Estimates, from a fitted model

For each compound: ML-estimated C_12 [GPa]; ML-estimated atomic volume [Å³]; ML-estimated thermal conductivity κ [W/(cm K)]; ML-estimated hardness [gigapascals]; ML-estimated incompressibility [gigapascals]
Y4Ti2Yb2Ge2O17 | 98 12.17 0.0245 10 160
SiRh3 | 193 13.26 0.136 7.0 250
AgAsPbF8 | 31.6 14.19 0.0054 1.4 37
Zn2Sn | 41.9 20.9 0.51 2.4 57
Ca2.99Cu0.01Fe1.93Al0.07Si3O12 | 90 10.94 0.074 13 160
Cu0.98Au0.02 | 123 11.88 3.35 2.3 140
NbMn | 58 14.40 0.425 7.2 160
F2 | 3.57 15.15 0.0233 0.52 4.0
TiO1.576B0.394 | 130 10.17 0.0424 13 190
K2BiBr5 | 8.9 34.8 0.00383 0.42 13
CsCl0.75F0.25 (space group Pm-3m) | 10.5 34.3 0.0064 0.28 19
Ir0.878Fe0.122 | 218 13.95 0.62 2.8 320
ordered Cs0.5K0.5Cl | 7.9 34.9 0.0138 0.15 17
B0.99Cd0.01Br3 | 4.83 30.7 0.0163 0.9 6.7
La9Nb2V3O26 | 65 14.56 0.0186 5.3 100
BaMg | 12.5 41.3 0.164 0.8 16
MnFe2 | 101 12.10 0.184 5.2 140
LiNiF3 | 59 10.00 0.0429 2.5 80
C5Mo3Si2 | 166 10.97 0.292 15 240
PS2 | 4.97 24.1 0.0419 1.0 13
CCo2Mo3Ni | 189 11.88 0.053 12 310
Ti(WO4)2 (space group P213) | 73 16.60 0.0369 5.2 80
Sc2GaN3 | 118 11.35 0.072 14 180
LiEuCrS3 | 33.3 18.96 0.0145 2.9 58